According to ML-r2SCAN shifted to the HSE06 gap, Sb2O2Se (I4/mmm) has an optical absorption coefficient for vertical transitions at a wavelength of 589 nm of 16.4 per μm.

At the ML-r2SCAN+U shifted to the HSE06 gap level, AgCoMoO₄ (Imma, no. 74) shows an optical absorption coefficient for vertical transitions at a wavelength of 589 nm of 0.0 per μm.

According to ML-r2SCAN+rVV10 shifted to the HSE06 gap, LaBi₃Se₆ (P2₁/m, no. 11) has an optical absorption coefficient for vertical transitions at a wavelength of 589 nm of 5.4 per μm.

At the ML-r2SCAN shifted to the HSE06 gap level, NaK₂PdF₅ (P4/mbm, no. 127) shows an optical absorption coefficient for vertical transitions at a wavelength of 589 nm of 0.0 per μm.

At the ML-r2SCAN+rVV10 shifted to the HSE06 gap level, Si₁₈H₂₆N₄O₁₂Mg (P-1, no. 2) shows an optical absorption coefficient for vertical transitions at a wavelength of 589 nm of 0.0 per μm.

According to ML-r2SCAN+U shifted to the HSE06 gap, NaSn(SO₄)₂ (C2/m, no. 12) has an optical absorption coefficient for vertical transitions at a wavelength of 589 nm of 0.0 per μm.

According to ML-r2SCAN+U shifted to the HSE06 gap, La₂CrTaO₇ (Imma, no. 74) has an optical absorption coefficient for vertical transitions at a wavelength of 589 nm of 0.0 per μm.

At the ML-r2SCAN+rVV10 shifted to the HSE06 gap level, Sn₁₀H₁₄Br₂MnN₂O₂ (P-1, no. 2) shows an optical absorption coefficient for vertical transitions at a wavelength of 589 nm of 0.3 per μm.

At the ML-r2SCAN shifted to the HSE06 gap level, CaP₄O₁₁ (Cmce, no. 64) shows an optical absorption coefficient for vertical transitions at a wavelength of 589 nm of 0.0 per μm.

According to ML-r2SCAN+U shifted to the HSE06 gap, Ra₂CoNbO₆ (I4/mmm, no. 139) has an optical absorption coefficient for vertical transitions at a wavelength of 589 nm of 0.0 per μm.

At the ML-r2SCAN+U shifted to the HSE06 gap level, NiCo(SeO4)2 (R-3) shows an optical absorption coefficient for vertical transitions at a wavelength of 589 nm of 0.0 per μm.

According to ML-r2SCAN+U shifted to the HSE06 gap, Li₂IBr₅ (Pm, no. 6) has an optical absorption coefficient for vertical transitions at a wavelength of 589 nm of 0.0 per μm.